Surrogate-model predictions

crystal, functional, remark, work of separation [J/m²]
Nb₃Te (100) [Pm3̄n] with an Ir (111) [Fm3̄m] overlayer, ML-r2SCAN+rVV10, -, 4.78
R-3m As(0001) on P-3m1 MgAl2C2(0001), ML-r2SCAN+rVV10, this method failed a lab check: work of separation, 0.74
BN (0001) [P6₃/mmc] with a Nb (111) [Im3̄m] overlayer, ML-r2SCAN+rVV10, this method failed a lab check: work of separation, 0.57
CuI (110) [F4̄3m] with a Gd₃NbO₇ (100) [Cmcm] overlayer, ML-r2SCAN+rVV10, -, 0.79
LiO (101̄0) [P6₃/mmc] with a FeAl₃Si₂ (100) [Pbcn] overlayer, ML-r2SCAN+rVV10, this method failed a lab check: work of separation, 0.95
Ti₅Si₃ (101̄0) [P6₃/mcm] with a V₈N (110) [P4₂/mnm] overlayer, ML-r2SCAN+rVV10, -, 4.46
TbZn (110) [Pm3̄m] with a Pt (111) [Fm3̄m] overlayer, ML-r2SCAN+rVV10, -, 4.53
KLaO₂ (0001) [R3̄m] with a Co (0001) [P6₃/mmc] overlayer, ML-r2SCAN+rVV10, this method failed a lab check: work of separation, 0.6
Pm-3m ScPt3(111) on I4/mmm TiGa3(101), ML-r2SCAN+rVV10, -, 3.67
P4/nmm ThOS(001) on Fm-3m NaF(100), ML-r2SCAN+rVV10, -, 0.33
Cu₃Al (001) [Pmmn] with a HoMg (100) [Pm3̄m] overlayer, ML-r2SCAN+rVV10, -, 2.83
Pm-3m BaMoO3(100) on Fd-3m TiW(100) [bcc (100)], ML-r2SCAN+rVV10, -, 3.57
WSe₂ (0001) [P6₃/mmc] with a LaB₆ (111) [Pm3̄m] overlayer, ML-r2SCAN+rVV10, this method failed a lab check: work of separation, 0.44
Fm-3m Al(111) on Ibam Ba2ZnBi2(010), ML-r2SCAN+rVV10, this method failed a lab check: work of separation, 0.84
ScRh₃ (100) [Pm3̄m] with an YGe (010) [Cmcm] overlayer, ML-r2SCAN+rVV10, -, 3.88
V₃Sb (100) [Pm3̄n] with a TaC (100) [Fm3̄m] overlayer, ML-r2SCAN+rVV10, -, 2.91
Ba₂OTe (001) [P4/nmm] with a Ge (100) [Fd3̄m] overlayer, ML-r2SCAN+rVV10, -, 0.54
film of Hf (0001) on ruthenium diboride-structured OsB₂ (210), ML-r2SCAN+rVV10, "this method has passed no lab check, and failed one on pairs that react", 5.01
TiSi₂ (010) [Cmcm] with a HoMg (100) [Pm3̄m] overlayer, ML-r2SCAN+rVV10, -, 3.2
InS (100) [Pnnm] with a MgSe (100) [Fm3̄m] overlayer, ML-r2SCAN+rVV10, -, 0.53
TbMg (110) [Pm3̄m] with a C (0001) [P6₃/mmc] overlayer, ML-r2SCAN+rVV10, -, 0.97
BaAgSb (0001) [P6₃/mmc] with a Sb₂Te₃ (0001) [R3̄m] overlayer, ML-r2SCAN+rVV10, -, 0.48
SnO₂ (100) [P4₂/mnm] with a Zr₅Ge₃ (101̄0) [P6₃/mcm] overlayer, ML-r2SCAN+rVV10, this method failed a lab check: work of separation, 5.09
SrCN₂ (011̄2) [R3̄m] with a Bi₂TeO₅ (100) [Aem2] overlayer, ML-r2SCAN+rVV10, -, 0.59
Ba₂ZnN₂ (001) [I4/mmm] with a TaRu (101) [P4/mmm] overlayer, ML-r2SCAN+rVV10, this method failed a lab check: work of separation, 2.33
MgAs₄ (100) [P4₁2₁2] with a ThOS (001) [P4/nmm] overlayer, ML-r2SCAN+rVV10, -, 0.28
GaSb (110) [F4̄3m] with a TbMg (110) [Pm3̄m] overlayer, ML-r2SCAN+rVV10, this method failed a lab check: work of separation, 1.73
Pm-3m RuAl(100) on C2/m Ga4GeO8(001), ML-r2SCAN+rVV10, this method failed a lab check: work of separation, 2.51
LuNiSb (100) [F4̄3m] with a NbPd₃ (001) [I4/mmm] overlayer, ML-r2SCAN+rVV10, this method failed a lab check: work of separation, 3.19
Fd-3m LaMg2(111) on P63/mmc K3Bi(10-10), ML-r2SCAN+rVV10, this method failed a lab check: work of separation, 0.71
film of Zn (0001) on O-terminated delafossite-structured PtCoO₂ (0001), ML-r2SCAN+rVV10, "this method has passed no lab check, and failed one on pairs that react", 2.69
CoPt (100) [P4/mmm] with a VIr₃ (111) [Pm3̄m] overlayer, ML-r2SCAN+rVV10, -, 4.55